Task: estimate the ML-r²SCAN with HSE06 band edges result for Te at the As position (Te_{As}) in Al2Ga2As2O9 in Pbam (Δμ at the growth limit of lowest defect ΔH_f) (remark: further charges may be stable).
Answer: formation energy with Fermi level at valence band top (charge 0) 2.1 eV

Task: estimate the ML-r²SCAN with HSE06 band edges result for antisite Sr on the Na sublattice (Sr_{Na}) in VSrNaO4 in P21/c (Δμ at the growth limit of lowest defect ΔH_f) (remark: further charges may be stable).
Answer: formation energy with Fermi level at valence band top (charge 0) 0.9 eV

Task: estimate the ML-r²SCAN+rVV10 with HSE06 band edges result for U at the Mg position (U_{Mg}) in Mg3SeTe2 in Fdd2 (Δμ at the growth limit of lowest defect ΔH_f) (remark: further charges may be stable).
Answer: formation energy with Fermi level at valence band top (charge 0) 1.6 eV

Task: estimate the ML-r²SCAN+rVV10 with HSE06 band edges result for interstitial H (H_{i}) in InSbSe in Pm (Δμ at the growth limit of lowest defect ΔH_f) (remark: further charges may be stable).
Answer: formation energy with Fermi level at valence band top (charge 0) 1.9 eV

Q: What does ML-r²SCAN+rVV10 with HSE06 band edges give for a La interstitial (La_{i}) in La2S3 in P21/m (Δμ at the growth limit of lowest defect ΔH_f) (remark: further charges may be stable)?
A: The formation energy with Fermi level at valence band top (charge 0) is 3.2 eV.

Q: What does ML-r²SCAN with HSE06 band edges give for a Ga vacancy (V_{Ga}) in Ga2C2O7 in P21/c (Δμ at the growth limit of lowest defect ΔH_f) (remark: further charges may be stable)?
A: The formation energy with Fermi level at valence band top (charge 0) is 5.8 eV.

Q: What does ML-r²SCAN with HSE06 band edges give for N on O's site in HfW2O8 in P213 (in the growth that favours it most) (remark: further charges may be stable)?
A: The formation energy with Fermi level at valence band top (charge 0) is 3.7 eV.

Q: What does ML-r²SCAN+rVV10 with HSE06 band edges give for a S vacancy (V_{S}) in Al2Ga4Te3S3 in Cmc21 (Δμ at the growth limit of lowest defect ΔH_f) (remark: further charges may be stable)?
A: The formation energy with Fermi level at valence band top (charge 0) is 1.5 eV.

Q: What does ML-r²SCAN with HSE06 band edges give for a Mo vacancy (V_{Mo}) in Mo2Nd2O9 in P-1 (Δμ at the growth limit of lowest defect ΔH_f) (remark: further charges may be stable)?
A: The formation energy with Fermi level at valence band top (charge 0) is 6.0 eV.

Q: What does ML-r²SCAN with HSE06 band edges give for Pr at the Cd position (Pr_{Cd}) in SnCdCu2Se3S in Cm (Δμ at the growth limit of lowest defect ΔH_f) (remark: further charges may be stable)?
A: The formation energy with Fermi level at valence band top (charge 0) is 1.6 eV.

Q: What does ML-r²SCAN with HSE06 band edges give for interstitial H (H_{i}) in ordered Ge0.3125Si0.6875 in P1 (Δμ at the growth limit of lowest defect ΔH_f) (remark: further charges may be stable)?
A: The formation energy with Fermi level at valence band top (charge 0) is 2.4 eV.

Task: estimate the ML-r²SCAN with HSE06 band edges result for Al on Ti's site in Ba2HfTiO6 in P4mm (in the growth that favours it most) (remark: further charges may be stable).
Answer: formation energy with Fermi level at valence band top (charge 0) 1.4 eV

Task: estimate the ML-r²SCAN with HSE06 band edges result for a Pb interstitial (Pb_{i}) in PbB2O4 in Pccn (Δμ at the growth limit of lowest defect ΔH_f) (remark: further charges may be stable).
Answer: formation energy with Fermi level at valence band top (charge 0) 4.7 eV

Q: What does ML-r²SCAN+rVV10 with HSE06 band edges give for antisite Te on the S sublattice (Te_{S}) in ordered ZnTe0.5S0.5 in Cm (Δμ at the growth limit of lowest defect ΔH_f) (remark: further charges may be stable)?
A: The formation energy with Fermi level at valence band top (charge 0) is -0.1 eV.

Task: estimate the ML-r²SCAN with HSE06 band edges result for antisite La on the Ca sublattice (La_{Ca}) in VLaCa2O6 in Cmc21 (Δμ at the growth limit of lowest defect ΔH_f) (remark: further charges may be stable).
Answer: formation energy with Fermi level at valence band top (charge 0) 0.5 eV

Q: What does ML-r²SCAN+rVV10 with HSE06 band edges give for As at the Te position (As_{Te}) in ordered Ba0.5Ca0.5Te2 in P4/nbm (Δμ at the growth limit of lowest defect ΔH_f) (remark: further charges may be stable)?
A: The formation energy with Fermi level at valence band top (charge 0) is 1.2 eV.

Q: What does ML-r²SCAN with HSE06 band edges give for Mn at the Mg position (Mn_{Mg}) in Mg3KSi2Ge3P9 in I-42d (Δμ at the growth limit of lowest defect ΔH_f) (remark: further charges may be stable)?
A: The formation energy with Fermi level at valence band top (charge 0) is 0.3 eV.

Task: estimate the ML-r²SCAN+rVV10 with HSE06 band edges result for a Cd vacancy (V_{Cd}) in CaCd2MgSe4 in Fddd (Δμ at the growth limit of lowest defect ΔH_f) (remark: further charges may be stable).
Answer: formation energy with Fermi level at valence band top (charge 0) 1.9 eV

Task: estimate the ML-r²SCAN with HSE06 band edges result for Al on Be's site in MgBeSn2P4 in I-4 (in the growth that favours it most) (remark: further charges may be stable).
Answer: formation energy with Fermi level at valence band top (charge 0) 0.9 eV

Q: What does ML-r²SCAN with HSE06 band edges give for antisite P on the Si sublattice (P_{Si}) in MgSiP2 in I-42d (Δμ at the growth limit of lowest defect ΔH_f) (remark: further charges may be stable)?
A: The formation energy with Fermi level at valence band top (charge 0) is 1.5 eV.

Q: What does ML-r²SCAN with HSE06 band edges give for interstitial H (H_{i}) in NASICON-type RbSn2P3O12 (Δμ at the growth limit of lowest defect ΔH_f) (remark: further charges may be stable)?
A: The formation energy with Fermi level at valence band top (charge 0) is 2.5 eV.

Q: What does ML-r²SCAN+rVV10 with HSE06 band edges give for Se on S's site in As2S3 in P-1 (in the growth that favours it most) (remark: further charges may be stable)?
A: The formation energy with Fermi level at valence band top (charge 0) is 0.0 eV.

Q: What does ML-r²SCAN with HSE06 band edges give for Al at the Zn position (Al_{Zn}) in wurtz-kesterite ZnAg2SiS4 (Δμ at the growth limit of lowest defect ΔH_f) (remark: further charges may be stable)?
A: The formation energy with Fermi level at valence band top (charge 0) is 1.8 eV.

Q: What does ML-r²SCAN+rVV10 with HSE06 band edges give for antisite In on the Al sublattice (In_{Al}) in ordered In0.5Al0.5Sb in I-42d (Δμ at the growth limit of lowest defect ΔH_f) (remark: further charges may be stable)?
A: The formation energy with Fermi level at valence band top (charge 0) is 0.0 eV.

Task: estimate the ML-r²SCAN+rVV10 with HSE06 band edges result for a Ba vacancy (V_{Ba}) in AgBaN in P63/mmc (Δμ at the growth limit of lowest defect ΔH_f) (remark: further charges may be stable).
Answer: formation energy with Fermi level at valence band top (charge 0) 3.0 eV

Task: estimate the ML-r²SCAN with HSE06 band edges result for Zr at the Be position (Zr_{Be}) in Be7ZnO8 in P3m1 (Δμ at the growth limit of lowest defect ΔH_f) (remark: further charges may be stable).
Answer: formation energy with Fermi level at valence band top (charge 0) 6.2 eV

Task: estimate the ML-r²SCAN+rVV10 with HSE06 band edges result for Zr on Sc's site in Sc2Te3As2S3 in P4322 (in the growth that favours it most) (remark: further charges may be stable).
Answer: formation energy with Fermi level at valence band top (charge 0) 1.0 eV

Q: What does ML-r²SCAN with HSE06 band edges give for a Sm-for-P substitution in Na3Al(PO4)2 in C2/m (in the growth that favours it most) (remark: further charges may be stable)?
A: The formation energy with Fermi level at valence band top (charge 0) is 5.2 eV.

Q: What does ML-r²SCAN with HSE06 band edges give for antisite vanadium on the Ir sublattice in IrV2BaO8 in P21/c (Δμ at the growth limit of lowest defect ΔH_f) (remark: further charges may be stable)?
A: The formation energy with Fermi level at valence band top (charge 0) is 0.7 eV.

Q: What does ML-r²SCAN with HSE06 band edges give for antisite S on the La sublattice (S_{La}) in LaAgS2O8 in P2/c (Δμ at the growth limit of lowest defect ΔH_f) (remark: further charges may be stable)?
A: The formation energy with Fermi level at valence band top (charge 0) is 3.6 eV.

Q: What does ML-r²SCAN with HSE06 band edges give for antisite Zn on the Ca sublattice (Zn_{Ca}) in W2Zn3Ca3O12 in Ia-3d (Δμ at the growth limit of lowest defect ΔH_f) (remark: further charges may be stable)?
A: The formation energy with Fermi level at valence band top (charge 0) is 1.1 eV.

Task: estimate the ML-r²SCAN with HSE06 band edges result for a Ge interstitial (Ge_{i}) in MgBaGe in Pnma (Δμ at the growth limit of lowest defect ΔH_f) (remark: further charges may be stable).
Answer: formation energy with Fermi level at valence band top (charge 0) 1.9 eV